Compound  Space group  Case  Method  Remark  Electron affinity χ [eV]
hexagonal Sr3(BO3)As(0001)  P63/mmc  from the bulk band edges  ML-r2SCAN  -  3.0
NaMgCrF6  P-31c  (10-10) surface, from the bulk band edges  ML-HSE06  -  2.5
monoclinic PoSe5(100)  C2  from the bulk band edges  ML-r2SCAN+rVV10  -  4.4
tetragonal K2RaSnTe4(102)  I-42m  from the bulk band edges  ML-HSE06  -  2.9
orthorhombic Ca2Sb2Te5(100)  Pna21  from the bulk band edges  ML-r2SCAN+rVV10  -  4.0
SrAl2O4  Ama2  (031) surface, from the bulk band edges  ML-r2SCAN  -  1.8
BiAlTeO6  P312  (0001) surface, from the bulk band edges  ML-HSE06  -  1.9
monoclinic RbCa2IO6(010)  P21/c  from the bulk band edges  ML-HSE06  -  1.9
monoclinic AgGeVO5(100)  C2/c  from the bulk band edges  ML-r2SCAN  -  5.3
tetragonal BaK2O2(100)  I41/amd  from the bulk band edges  ML-r2SCAN  -  -0.3
hexagonal CsLuS2(10-10)  P63/mmc  from the bulk band edges  ML-HSE06  -  1.7
orthorhombic Sr2SeO4(001)  Pbca  from the bulk band edges  ML-r2SCAN+U  -  0.4
trigonal SrPtTeO6(0001)  P312  from the bulk band edges  ML-r2SCAN  -  1.2
Rb3AcSb2O6  P-3m1  (0001) surface, from the bulk band edges  ML-r2SCAN  -  0.3
tetragonal RbZn4As2P(110)  P4/mmm  from the bulk band edges  ML-r2SCAN+rVV10  -  3.4
triclinic Li9Pa3TiGe3O20(001)  P1  from the bulk band edges  ML-HSE06  -  2.2
Ca9FeO10  C2/m  (100) surface, from the bulk band edges  ML-HSE06  -  0.0
trigonal Zn2Si2NP3(20-21)  P3m1  from the bulk band edges  ML-r2SCAN  -  4.1
monoclinic C10H12N2O5(001)  P21  from the bulk band edges  ML-HSE06  -  2.6
monoclinic ZnGa2AsTe6(010)  C2/c  from the bulk band edges  ML-r2SCAN+U  -  4.6
Tm3AlO6  P21/c  (100) surface, from the bulk band edges  ML-r2SCAN+U  4f levels left out  0.5
orthorhombic SrLaAl3O7(110)  Cmm2  from the bulk band edges  ML-r2SCAN+U  -  1.6
rhombohedral Li4HgAs2(0001)  R-3m  from the bulk band edges  ML-HSE06  -  2.5
tetragonal Ba3In2O6(103)  I4/mmm  from the bulk band edges  ML-r2SCAN  -  2.3
tetragonal AgAl3As2S2(001)  P-4m2  from the bulk band edges  ML-HSE06  -  3.1
RaGeF6  R-3m  (0001) surface, from the bulk band edges  ML-r2SCAN  -  1.6
orthorhombic Ba2SrF6(110)  Immm  from the bulk band edges  ML-HSE06  -  -0.5
orthorhombic dipotassium diselenide(010)  Pbam  from the bulk band edges  ML-r2SCAN+rVV10  -  2.0
Ra3ZnNb2O9  I4/m  (110) surface, from the bulk band edges  ML-HSE06  -  1.2
orthorhombic InYSe3(010)  Imma  from the bulk band edges  ML-r2SCAN  -  5.1
monoclinic distrontium titanate(001)  P21/m  from the bulk band edges  ML-r2SCAN  -  0.2
tetragonal AsNbO5(001)  P4/n  from the bulk band edges  ML-r2SCAN+rVV10  -  6.0